Machine-learning estimates, not calculations

Q: What does surrogate r2SCAN+rVV10 give for hexagonal CaAgP(10-10)/cubic silver bromide (111)?
A: The work of separation is 1.7 J/m².

Q: What does surrogate r2SCAN+rVV10 give for Pm-3m LaB6(111) on R-3m Sb(0001)?
A: The work of separation is 0.59 J/m².

Task: estimate the surrogate r2SCAN+rVV10 result for tetragonal Nb3Si2(100)/cubic germanium(111) (remark: this method failed a lab check: work of separation).
Answer: work of separation 2.8 J/m²

Task: estimate the surrogate r2SCAN+rVV10 result for cubic PtSn2(110)/hexagonal Pt2Ge(11-21).
Answer: work of separation 2 J/m²